Surrogate-model predictions

compound; symmetry; system; method; remark; result
GaN; -; substitutional Re on the Ga sublattice diffusing with a Ga vacancy, q = -1, wurtzite; surrogate r2SCAN; -; kinetic barrier to long-range diffusion 2.73 eV
GaP; F-43m; -2 state of substitutional W on the Ga sublattice diffusing with a Ga vacancy, zinc-blende; ML-predicted r2SCAN; -; migration barrier 2.45 eV
3C-SiC; F-43m; Zn on Si's site next to a vacancy of C; surrogate HSE06; shallow levels aren't counted; ε(+1/0) above the valence band maximum 0.3 eV
h-BN; P63/mmc; single Si atom replacing B with the N-on-B substitution as its nearest neighbour; ML-predicted HSE06; -; complex binding energy, N_B(0) + Si_B(+1) → N_B–Si_B(+1) 0.68 eV
diamond-cubic Ge; Fd-3m; extra, interstitial lithium atom beside a phosphorus atom occupying a germanium site; ML-predicted HSE06; -; complex binding energy for total charge +2 -0.38 eV
2H-WSe2; P63/mmc; single C atom replacing W immediately neighbouring Re at a site normally held by W; ML-HSE06; shallow levels aren't counted; +1/0 charge-state transition energy above the VBM 0.11 eV
HfSiO4; I41/amd; C_O-Mg_Hf pair; estimated HSE06; shallow levels aren't counted; transition level above valence band (+1/0) 3.28 eV
baddeleyite-type HfO2; -; 1NN complex of Li on the Hf sublattice with a single Cu interstitial; ML-predicted HSE06; shallow levels aren't counted; thermodynamic charge transition level (+1/0) from the valence band 0.85 eV
β-Si3N4; -; vacant N site adjacent to the Nb_Si substitutional defect; surrogate HSE06; shallow levels aren't counted; energy of the +2/+1 transition below the conduction band bottom 4.37 eV
HfZrO4; Pc; interstitial Co beside a La_Hf substitution, an ordered alloy; ML-HSE06; shallow levels aren't counted; CBM-referenced depth of ε(+1/0) 2.71 eV
rutile SnO2; -; N_O-Ni_Sn complex; ML-HSE06; shallow levels aren't counted; ε(+1/-1) above the valence band maximum 1.82 eV
α-Al2O3; R-3c; C occupying one Al site next to a single Cu atom replacing Al; surrogate HSE06; shallow levels aren't counted; thermodynamic charge transition level (-1/-2) from the valence band 5.64 eV
wurtzite AlN; -; nearest-neighbour configuration of the Na_Al substitutional defect and one Y atom in place of a host Al atom; ML-predicted HSE06; shallow levels aren't counted; E(+1/0) − E_VBM 0.5 eV
2H-MoS2; P63/mmc; boron replacing a molybdenum atom next to substitutional rhenium on the molybdenum sublattice; estimated HSE06; shallow levels aren't counted; thermodynamic charge transition level (0/-1) from the valence band 0.22 eV
rhombohedral LaAlO3; -; As on O's site next to N on O's site; ML-predicted HSE06; shallow levels aren't counted; ε(+6/+4) − E_V 0.79 eV
zinc-blende ZnSe; -; C on Zn's site next to Y on Zn's site; ML-estimated HSE06; -; binding energy (positive if they attract) (between neutral defects) 0.99 eV
bixbyite In2O3; -; Hf on In's site next to Y on In's site; ML-HSE06; -; association energy for Hf_In(+1) + Y_In(0) → Hf_In–Y_In(+1) 0.07 eV
B4 ZnO; -; Ge on Zn's site next to interstitial C; ML-predicted HSE06; shallow levels aren't counted; depth of the +4/+3 level below the CBM 2.34 eV
monoclinic ZrO2; -; As on Zr's site next to La on Zr's site; surrogate HSE06; -; equilibrium binding energy at the conduction band's bottom -0.15 eV
zinc-blende GaAs; -; Re-on-Ga substitution paired with one Al atom in place of a host Ga atom at nearest-neighbour distance; surrogate HSE06; -; charge-neutral pair binding energy 0.05 eV
anatase (TiO2); -; substitutional Zr on the Ti site in the first coordination shell of As on the Ti sublattice; ML-HSE06; shallow levels aren't counted; transition level above valence band (+1/-1) 3.33 eV
BAs; F-43m; Sr_B-V_B pair carrying total charge -2, zinc-blende; estimated r2SCAN; -; diffusion barrier 3.68 eV
SnO; P4/nmm; -2 state of Si in interstitial configuration, tetragonal; ML-estimated r2SCAN; -; diffusion barrier 0.84 eV
wurtzite BeO; -; interstitial vanadium diffusion, 5+ charge state; ML-DFT-HSE06; -; migration barrier 2.75 eV